Estimates for ideal, clean interfaces

- Cu (111)/CaBr2 (100): surrogate r²SCAN+rVV10 (remark: this method failed a lab check: work of separation) work of separation 0.44 J/m^2
- Pd3Te2 (021)/MoP2 (010): surrogate r²SCAN+rVV10 work of separation 1.73 J/m^2
- FeCo (110)/Pt3Si (10-1): surrogate r²SCAN+rVV10 work of separation 3.67 J/m^2
- Ta2Te3 (20-1)/HfTe2 (0001): surrogate r²SCAN+rVV10 work of separation 0.26 J/m^2
- I4/m Ti5Se4(110) on Fm-3m TaC(100): surrogate r²SCAN+rVV10 work of separation 1.12 J/m^2
- InSb (110)/Sb2Se3 (100): surrogate r²SCAN+rVV10 work of separation 0.25 J/m^2
- Pm-3n Nb3Au(110) on I4/m Ti5Te4(100): surrogate r²SCAN+rVV10 work of separation 2.08 J/m^2
- BaZrN2 (001)/CoAl2O4 (100): surrogate r²SCAN+rVV10 work of separation 1.88 J/m^2
- Ag2SO4 (011)/Ag2SeO4 (011): surrogate r²SCAN+rVV10 work of separation 0.97 J/m^2
- Zn (0001)/GaAs (110): surrogate r²SCAN+rVV10 (remark: this method failed a lab check: work of separation) work of separation 0.64 J/m^2
- Ce (111) deposited on B-terminated aluminium diboride-type ScB2 (11−21): surrogate r²SCAN+rVV10 (remark: this method has passed no lab check, and failed one on pairs that react) work of separation 4.02 J/m^2
- P63mc CdS(10-10) on I4/m Ga2Te5(100): surrogate r²SCAN+rVV10 work of separation 0.35 J/m^2
- ZrTe5 (010)/trigonal La2O3 (01-11): surrogate r²SCAN+rVV10 (remark: this method failed a lab check: work of separation) work of separation 0.4 J/m^2
- VB2 (10-12)/Li2AgSb (100): surrogate r²SCAN+rVV10 (remark: this method failed a lab check: work of separation) work of separation 2.26 J/m^2
- Ca (100)/Pd (100): surrogate r²SCAN+rVV10 work of separation 3.36 J/m^2
- Fd-3m Si(110) on Pbcm TlF(100): surrogate r²SCAN+rVV10 work of separation 0.37 J/m^2
- P213 CoSi(100) on Fd-3m SrPd2(100): surrogate r²SCAN+rVV10 work of separation 2.58 J/m^2
- I4/mcm CoSn2(101) on Fm-3m SrS(100): surrogate r²SCAN+rVV10 (remark: this method failed a lab check: work of separation) work of separation 0.46 J/m^2
- Pt (100)/MnGa (001): surrogate r²SCAN+rVV10 work of separation 6.32 J/m^2
- Co(0001) on NaTaO3(001) (orthorhombic perovskite structure): surrogate r²SCAN+rVV10 (remark: this method failed a lab check: a work of adhesion's change between two substrates) work of separation 1.27 J/m^2
- hexagonal NbN (10-10)/PdP2O6 (010): surrogate r²SCAN+rVV10 (remark: this method failed a lab check: work of separation) work of separation 0.92 J/m^2
- P-3m1 CaO2H2(0001) on Fm-3m SrCl2(111): surrogate r²SCAN+rVV10 work of separation 0.22 J/m^2
- Al2Ge2O7 (100)/SrCaSi (001): surrogate r²SCAN+rVV10 work of separation 2.39 J/m^2
- V3B4 (001)/Sb2Te2Se (0001): surrogate r²SCAN+rVV10 (remark: this method failed a lab check: work of separation) work of separation 1.86 J/m^2